Estimates, from a fitted model

For each compound: ML-estimated fundamental gap [electron-volts]; ML-estimated polycrystalline bulk modulus [GPa]; ML-estimated formation enthalpy [eV/atom]; ML-estimated thermal conductivity [W/(cm K)]
Ge0.8Mg0.2S = 1.79 39.3 -0.59 0.012
Zn3.6Pb0.4FeO5 = 2.70 130 -1.65 0.040
CaLi2Se4Si = 3.27 39.2 -1.36 0.016
C2N2O2Zn = 4.98 32.9 -0.63 0.027
Bi0.46Sb1.54Se2.92S0.08 = 0.98 34.0 -0.26 0.0061
Al2O6Te = 4.95 232 -2.48 0.28
Br2SSb2Te = 1.69 21.0 -0.41 0.0072
GeSe4SrZn = 2.45 35.4 -1.06 0.010
Ga2CuZn0.03S3.47 = 2.41 71 -0.83 0.037
InSe0.6Te0.4Br = 2.17 18.5 -0.76 0.009
RhS6Sr2Ta = 0.99 74 -1.49 0.012
In1.97Mo0.03O3 = 3.16 184 -1.90 0.10
P0.3V0.7O2 = 0.96 115 -2.55 0.038
In8S2.46Te12.54 = 1.08 24.9 -0.37 0.0061
Ba0.06Ca0.94TiO3 = 3.33 174 -3.46 0.037
BiI0.5Br0.5 = 0.15 19.8 -0.41 0.0066